double perovskite Bi₂NiMnO₆ [No. 14]
functional: ML-r2SCAN+U
highest magnetic moment on any atom: 2.62 μ_B

MgMnVPt₃ [No. 2]
functional: ML-DFT (r2SCAN)
highest magnetic moment on any atom: 3.9 μ_B